ML-DFT-r2SCAN gives Sr3YIn4 (space group P4/mmm) a Debye temperature θ_D of 207 K.
ML-DFT-r2SCAN gives Gd6CrSn2S14 (space group P1) a Debye temperature θ_D of 271 K.
ML-DFT-r2SCAN gives Al4OF3 (space group Pm-3m) a Debye temperature θ_D of 457 K.
ML-DFT-r2SCAN gives Sr3Ni8In4 (space group P63mc) a Debye temperature θ_D of 272 K.
ML-DFT-r2SCAN gives rhombohedral As4 S3 Sb1 Y8 (space group R-3m, rhombohedral) a Debye temperature θ_D of 371 K.
ML-DFT-r2SCAN gives rhombohedral Al8 La3 Mg1 (space group R3m, rhombohedral) a Debye temperature θ_D of 340 K.
ML-r²SCAN+rVV10 predicts that orthorhombic Ba2 Pd2 Sn2 Sr1 Zn1 (space group Fdd2, orthorhombic) has a Debye temperature θ_D of 176 K.
ML-DFT-r2SCAN predicts that rhombohedral Al3 Ba4 (space group R-3m, rhombohedral) has a Debye temperature θ_D of 177 K.
ML-r²SCAN+rVV10 predicts that tetragonal As4 Cd1 Ga2 Zr1 (space group I-42m, tetragonal) has a Debye temperature θ_D of 245 K.
ML-DFT-r2SCAN gives cubic Al1 Co1 Cr1 V1 (space group F-43m, cubic) a Debye temperature θ_D of 578 K.
ML-DFT-r2SCAN predicts that CaSr3Co (space group C2/m) has a Debye temperature θ_D of 163 K.
ML-DFT-r2SCAN gives triclinic Ni1 Rh1 Y3 (space group P-1, triclinic) a Debye temperature θ_D of 213 K.
ML-DFT-r2SCAN predicts that tetragonal Cd9 Y1 Zr2 (space group P4/mmm, tetragonal) has a Debye temperature θ_D of 232 K.
ML-DFT-r2SCAN gives orthorhombic Fe1 Mg1 Ru1 Sc1 (space group Cmmm, orthorhombic) a Debye temperature θ_D of 373 K.
ML-r²SCAN+U predicts that tetragonal Cr1 Np1 O4 (space group I41md, tetragonal) has a Debye temperature θ_D of 446 K.
ML-r²SCAN+rVV10 gives Cs4CaSb2Cl12 (space group R-3m) a Debye temperature θ_D of 178 K.